These calculated values have been blurred a little, so none is exact

When a complex of a La dopant on a Hf site and an interstitial Cu atom in m-hafnium dioxide is calculated with approximate DFT-HSE06, the Eb (energy released on pairing) for n-type limit, EF = Ec is -0.05 eV.
When S migration by the vacancy mechanism in Al2O3 [R-3c] (corundum, on O's site, paired with a vacancy of O, charge 0) is calculated with approximate DFT-HSE06 (remark: At the highest saddle the closed shell isn't the lowest electronic state), the barrier to migration along the (0 0 1) plane is 4.31 eV.
We ran approximate DFT-HSE06 on a complex of a C dopant on a N site and a Ga vacancy in wurtzite gallium(III) nitride (remark: C_N–v_Ga(0) can rearrange into a lower defect; C_N–v_Ga can rearrange into a lower defect) and found that its Eb (energy released on pairing) for neutral defects is 2.74 eV.
We ran approximate DFT-HSE06 on a complex of a Sr dopant on a Hf site and a Ti dopant on a Hf site in hafnium zirconate (HfZrO4) [Pc, No. 7] (ordered alloy) and found that its (2−/3−) charge transition level below the CBM is 1.9 eV.